- Na5AlS4 (space group P21/m): ML-r2SCAN meta-GGA hole mass 2.27 m_e
- Nd3Br2O3F (space group C2/c): ML-r2SCAN+rVV10 hole mass 2.38 m_e
- BaWF7 (barium tungsten fluoride) (space group P21/c): ML-r2SCAN+U hole mass 28.9 m_e
- K3B6O10Br (space group P-3m1): ML-r2SCAN meta-GGA hole mass 6.2 m_e
- Co2CrO5 (cobalt chromium oxide) (space group C2/c): ML-r2SCAN+U+rVV10 hole mass 2.73 m_e
- RbErP4O12 (space group P21/c): ML-r2SCAN meta-GGA hole mass 20.8 m_e
- C22H14Br2F4P6O2Zn (space group C2): ML-r2SCAN+rVV10 hole mass 8.8 m_e
- SiHSeF (space group Pm): ML-r2SCAN+rVV10, averaged at 300 K mean hole mass 1.17 mₑ
- Rb5DyO4 (rubidium dysprosium oxide) (space group Pbca): ML-r2SCAN meta-GGA hole mass 10.6 m_e
- C5H8O7P2S2 (space group R3m): ML-r2SCAN+rVV10 hole mass 6.6 m_e
- Sr2CaZr3O9 (strontium calcium zirconium oxide) (space group P4/mmm): ML-r2SCAN+rVV10 hole mass 2.12 m_e
- Sr5Tl2O4S8 (space group Cmce): ML-r2SCAN meta-GGA hole mass 0.98 m_e
- SrAuScS3 (strontium gold scandium sulfide) (space group Cmcm): ML-r2SCAN meta-GGA hole mass 0.75 m_e
- Tl2ReBr2Cl4 (space group C2/m): ML-r2SCAN+rVV10 hole mass 3.16 m_e
- C12H24FeO2 (space group P-1): ML-r2SCAN+rVV10 hole mass 41 m_e
- In3TaS4 (indium tantalum sulfide) (space group I-43m): ML-r2SCAN meta-GGA hole mass 1.26 m_e